Machine-learning estimates, not calculations

Calculations on the Si_C-Li_i complex in 4H-SiC [P63mc, #186] with ML-estimated HSE yield a pairing energy for Fermi level in the middle of the gap (positive means attraction) of 0.36 eV.

With ML-HSE, we obtain for Cl on O's site next to Sc on Sn's site in rutile SnO2 [P42/mnm] a pairing energy for Cl_O^{•} + Sc_Sn′ → (Cl_O–Sc_Sn)^{×} (positive means attraction) of 0.86 eV.

Calculations on the Vac_Al-Be_i complex in 2H-AlN with estimated HSE yield a pairing energy for Vac_Al′ + Be_i^{••} → (Vac_Al–Be_i)^{•} (positive means attraction) of 3.95 eV.

Calculations on the La_Hf-Zn_Hf complex in HfZrO4 [Pc, #7] (ordered alloy structure) with surrogate HSE yield a pairing energy for La_Hf^{×} + Zn_Hf^{•} → (La_Hf–Zn_Hf)^{•} (positive means attraction) of 1.12 eV.